Calculated results with some random noise added

Q: What does approximate r2SCAN give for S migration by the interstitial mechanism in SiC (space group P63mc) (4H, charge +2, unpaired electrons: 2) (remark: The search reached its limit of time before it had tried every likely hop, so a lower path is likelier than usual; In r2SCAN, with 0 unpaired electrons, a form that isn't compact lies up to 1.0 eV below the one that the barrier counts from; In r2SCAN, in the spin of this record, a form with the displaced host atom further from the guest, or the host further rearranged, lies up to 0.4 eV below the lowest compact form; If the spin changes on the way, to 0 unpaired electrons, the barrier in r2SCAN could be as low as 2.37 eV; If the spin changes on the way, to 0 unpaired electrons, the barrier in HSE06 could be as low as 2.30 eV)?
A: The migration barrier (within the (0 0 1) plane) is 2.67 eV.